Machine-learning estimates, not calculations

P-3m1 Ta2C(01-11) on Im-3m V(110) by surrogate r2SCAN+rVV10 => work of separation W_sep 4.76 J m-2
P-4m2 AlInAs2(100) [zincblende (110)] on Aea2 Si2CN4(100) by surrogate r2SCAN+rVV10 => work of separation W_sep 1.16 J m-2
trigonal ZrTe₂(0001)/anti-Ruddlesden–Popper Ca₄Bi₂O(001) junction by surrogate r2SCAN+rVV10 (remark: this method failed a lab check: work of separation) => work of separation W_sep 0.56 J m-2
P63/mmc Tc(0001) on Fm-3m HfB12(110) by surrogate r2SCAN+rVV10 => work of separation W_sep 5.64 J m-2
β-Zr₂N₂S(0001)/InSe(0001) (P6̄m2) junction by surrogate r2SCAN+rVV10 => work of separation W_sep 0.25 J m-2
cubic Rb₂O(110)/hexagonal TlInS₂(0001) junction by surrogate r2SCAN+rVV10 => work of separation W_sep 0.65 J m-2
rhombohedral NaRhO₂(101̄4)/tetragonal MgF₂(110) junction by surrogate r2SCAN+rVV10 => work of separation W_sep 0.89 J m-2
orthorhombic Pd₃Te₂(010)/tetragonal InGaP₂(112) [zincblende (110)] junction by surrogate r2SCAN+rVV10 (remark: this method failed a lab check: work of separation) => work of separation W_sep 1.34 J m-2
Pd(111) on Mo-ended MoB2(0001) (rhombohedral MoB2 structure) by surrogate r2SCAN+rVV10 (remark: this method has passed no lab check, and failed one on pairs that react) => work of separation W_sep 4.67 J m-2
hexagonal Mg(0001)/trigonal TiS₂(0001) junction by surrogate r2SCAN+rVV10 (remark: this method failed a lab check: work of separation) => work of separation W_sep 1.21 J m-2
rhombohedral As(0001)/hexagonal MgB₂(101̄1) junction by surrogate r2SCAN+rVV10 => work of separation W_sep 0.99 J m-2
orthorhombic RuB₂(001)/trigonal SrZn₂P₂(0001) junction by surrogate r2SCAN+rVV10 (remark: this method failed a lab check: work of separation) => work of separation W_sep 2.32 J m-2